Estimates, from a fitted model

# ML-estimated formation enthalpy [eV/atom]
Ti12H2S25 | -1.32
Co5Pb3 (P63/mcm) | 0.16
Cs2YAgCl6 (Fm-3m) | -2.20
Zn0.3Co0.7OP0.08 | -1.50
Rb2ReBr6 | -1.23
K2CrBr3O7 | -1.05
Rb4Zn3F10 | -2.88
CaSc2C2O8 (Immm, No. 71) | -2.85